Approximate values from a learned model for real and hypothetical materials

When cubic MgZnGe (space group F-43m, cubic) is calculated with ML-r2SCAN, the intraband plasma energy at the r2SCAN level is 2.26 eV. We ran ML-r²SCAN+rVV10 on Al(001) on NaF(001) (rock salt structure) (remark: this method failed a lab check) and found that its interfacial work of separation is 0.28 J/m2. We ran ML-HSE06 on trigonal TiZnMoWN6 (space group P-3m1, trigonal) and found that its estimated VBM–CBM gap is 0.96 eV. We ran ML-r²SCAN+rVV10 on amorphous Ga60Ni40 oxide (remark: a learned potential made the glass) and found that its formation energy per atom (E_form) is -1.87 eV/atom. When Sn on the Sb site (Sn(Sb)) in monoclinic cesium monoantimonide (space group P2_1/c, monoclinic) is calculated with ML-HSE06 (remark: further charges may be stable), the (0/−) CTL above the VBM is 0.83 eV. When interstitial H (H(i)) in monoclinic TmMoO4F (space group C2/m, monoclinic) is calculated with ML-r²SCAN with HSE06 band edges (remark: further charges may be stable; 4f levels left out), the (0/−) CTL above the VBM is 4.97 eV. When 1L-WSi2N4 on a TaN(100) electrode is calculated with ML-r²SCAN+rVV10 with HSE06 band edges (remark: this method failed a lab check), the n-type barrier height is 0.09 eV. We ran ML-r²SCAN+rVV10 with HSE06 band edges on Li on the Cd site (Li(Cd)) in orthorhombic Cd2InTeSe2 (space group Cmc2_1, orthorhombic) (in the growth that favours it most) (remark: further charges may be stable) and found that its formation energy ΔEf with the Fermi level at the center of the bandgap is 0.27 eV. When amorphous Te70Lu30 oxide is calculated with ML-r²SCAN with HSE06's shift (remark: a learned potential made the glass; this method failed a lab check), the estimated E_Tauc is 3.76 eV. When AlAs(110) covered by TiAl is calculated with ML-r2SCAN, the interfacial energy σ is 0.78 J/m2. When a neutral vacant O site (Va(O)) in cubic Tl4V4O13 (space group F-43m, cubic) (O-rich) is calculated with ML-r²SCAN+rVV10, the E_f is 0.40 eV. We ran ML-r²SCAN+rVV10 on a (0001)-oriented surface of rhombohedral aluminum fluoride oxide (space group R-3m, rhombohedral) and found that its surface energy γ is 0.20 J/m2.